| Formula | Symmetry | Functional | Predicted fundamental gap including spin–orbit effects [eV] |
|---|---|---|---|
| Mg3CaGeN4 | I41/a | ML-hybrid DFT (HSE06) | 3.4 |
| Li2Pu2B2Se2S5 | Cc | ML-DFT (r2SCAN) | 0.5 |
| Zn4Nb3Ta6La3Sr2O24 | P-1 | ML-hybrid DFT (HSE06) | 1.4 |
| Ba3BPS7 | Pnma | ML-r²SCAN+rVV10 | 2.5 |
| CaB2S4 | P21/c | ML-hybrid DFT (HSE06) | 3.8 |
| TiLaSbSi | P-3m1 | ML-DFT (r2SCAN) | 0.0 |
| TiRbCsTeSe2 | I4122 | ML-hybrid DFT (HSE06) | 1.5 |
| Pd6Th7Ce7 | P63mc | ML-DFT (r2SCAN) | 0.0 |
| YScGe4Bi2Te7Se4 | P21/c | ML-hybrid DFT (HSE06) | 0.9 |
| Zr5N4H8 | R-3m | ML-hybrid DFT (HSE06) | 1.3 |
| AgY2LiSe4 | P2/m | ML-hybrid DFT (HSE06) | 2.2 |
| Ta2NiCa3O9 | P63mc | ML-r²SCAN+U | 3.4 |